Estimates from a network trained on simulations for possibly hypothetical materials.

ML-DFT (r2SCAN) run on Zn2Cr11Ga2Cu8Pd12 (P-6m2) finished: Im ε_inter at ħω = 1.5 eV = 27
ML-DFT (r2SCAN) run on Mg1 Pd6 Ti5 (#71) finished: Im ε_inter at ħω = 1.5 eV = 21
ML-DFT (r2SCAN) run on Cu1 La2 Sb1 (#38) finished: Im ε_inter at ħω = 1.5 eV = 15
ML-DFT (r2SCAN) run on Au2 In1 Sr5 (#140) finished: Im ε_inter at ħω = 1.5 eV = 18
ML-DFT (r2SCAN) run on Ca3 Ni1 Sb3 Zr6 (#189) finished: Im ε_inter at ħω = 1.5 eV = 20
ML-DFT (r2SCAN) run on Mg1 Ni15 Sn4 (#123) finished: Im ε_inter at ħω = 1.5 eV = 40
ML-DFT (r2SCAN) run on Cu3 Nd3 P9 Th1 (#107) finished: Im ε_inter at ħω = 1.5 eV = 12
ML-DFT (r2SCAN) run on LuCu2Au4 (I4/mmm) finished: Im ε_inter at ħω = 1.5 eV = 21